compound & space group & system & functional & solution energy relative to the elemental solute [eV] \\
\hline
W & Im$\bar{3}$m & dilute limit of Rh doping & ML-r2SCAN & 0.97 \\
Sb & R-3m & dilute Y solute & ML-r²SCAN+rVV10 & -1.10 \\
Ru & P6$_{3}$/mmc & dilute limit of Cr doping & ML-r2SCAN & 0.19 \\
Nb & Im$\bar{3}$m & dilute limit of Sr doping & ML-r2SCAN & 3.37 \\
Fe & P63/mmc & dilute Ga solute & ML-r2SCAN & -0.42 \\
Mo & Im-3m & dilute Mn solute & ML-r2SCAN & 0.24 \\
body-centered cubic Ni & - & dilute limit of Zn doping & ML-r2SCAN & -0.38 \\
Mn & P4$_{1}$32 & dilute limit of Sb doping & ML-r2SCAN & -0.15 \\
Rh & Fm$\bar{3}$m & dilute limit of Fe doping & ML-r2SCAN & -0.39 \\